Calculated results with some random noise added

Si-I, one Ni atom in an interstitial position and the Ga_Si substitutional defect on neighbouring sites by approximate HSE06 (remark: at or just beyond a band edge in HSE06) => +1/0 thermodynamic level below the CBM 1.11 eV
bulk hexagonal BN, Al in place of one B atom by approximate HSE06 (remark: some electrons of Al_B(-2) may be the host's own) => 0/-2 thermodynamic level below the CBM 1.05 eV
zinc-blende GaP, Mg on the Ga sublattice next to the P vacancy by approximate HSE06 => -1/-2 thermodynamic level below the CBM 0.27 eV
wurtzite AlN [P63mc], Ga on Al's site next to a vacancy of N by approximate HSE06 (remark: at or just beyond a band edge in HSE06) => charge transition level (-2/-3) below the conduction band minimum -0.13 eV